{"formula": "phosphorus in hexagonal close-packed cobalt at 900 K", "xc": "ML-r²SCAN", "segregation free energy at grain boundaries (ΔF_seg) [eV]": -0.8}
{"formula": "lanthanum in tungsten at 600 K", "xc": "ML-r²SCAN", "segregation free energy at grain boundaries (ΔF_seg) [eV]": -2.7}
{"formula": "lanthanum in nickel at 500 K", "xc": "ML-r²SCAN", "segregation free energy at grain boundaries (ΔF_seg) [eV]": -2.2}
{"formula": "I in Au at 700 K", "xc": "ML-r²SCAN", "segregation free energy at grain boundaries (ΔF_seg) [eV]": -0.7}
{"formula": "rhenium in copper at 750 K", "xc": "ML-r²SCAN", "segregation free energy at grain boundaries (ΔF_seg) [eV]": -0.3}
{"formula": "tantalum in gold at 850 K", "xc": "ML-r²SCAN", "segregation free energy at grain boundaries (ΔF_seg) [eV]": -0.1}
{"formula": "vanadium in palladium at 600 K", "xc": "ML-r²SCAN", "segregation free energy at grain boundaries (ΔF_seg) [eV]": -0.1}
{"formula": "manganese in copper at 850 K", "xc": "ML-r²SCAN", "segregation free energy at grain boundaries (ΔF_seg) [eV]": -0.2}